Surrogate-model predictions

ML-predicted HSE06 gives a vacancy of O next to interstitial Li in monoclinic HfO2 a complex binding energy with E_F at mid-gap of -0.17 eV.
ML-HSE06 predicts that the nearest-neighbour configuration of the La_Al substitutional defect and the Cu_Al substitutional defect in alpha-Al2O3 in R-3c (remark: shallow levels aren't counted) has a (+1/0) level measured from the valence band maximum of 0.99 eV.
estimated HSE06 gives one K atom in an interstitial position and one Cd atom in place of a host Ga atom side by side in wurtzite GaN an association energy for Cd_Ga(-1) + K_i(+1) → Cd_Ga–K_i(0) of 0.64 eV.
ML-estimated HSE06 predicts that Bi on C's site next to interstitial Li in 4H-SiC in P63mc (remark: shallow levels aren't counted) has a thermodynamic charge transition level (+2/0) from the valence band of 2.05 eV.
ML-r2SCAN predicts that interstitial B atoms in charge state +1 in wurtzite AlN has an activation energy for migration of 1.19 eV.
estimated HSE06 predicts that Cu on Si's site next to N on O's site in α-quartz SiO2 has an association energy for Cu_Si(+1) + N_O(+1) → Cu_Si–N_O(+2) of 4.21 eV.
estimated HSE06 predicts that tantalum replacing a zinc atom paired with tungsten substituting for indium in InGaZnO4 in P2/m (an ordered alloy) (remark: shallow levels aren't counted) has a +6/+5 thermodynamic level below the CBM of 1.39 eV.
ML-predicted HSE06 gives a Te_O substitution paired with a Fe interstitial in monoclinic ZrO2 (remark: shallow levels aren't counted) a position of the -1/-2 level above the VBM of 5.01 eV.